Estimates, from a fitted model

# ML-estimated band gap E_g [eV]
Sr₀.₉₉La₀.₀₁SnO₃ is 4.34
S₀.₇₅Se₀.₂₅ is 2.26
HfSiTe4 [Cmc21] is 0.81
BaCu₂Ge₀.₂Sn₀.₈Se₄ is 1.60
Al₀.₅Ga₀.₅Sb is 1.20
Mg0.1Zn0.9SiAs2 is 1.83
AgGaTe₁.₉Se₀.₁ is 1.26
Gd₀.₉₈Lu₀.₀₂OBr is 5.48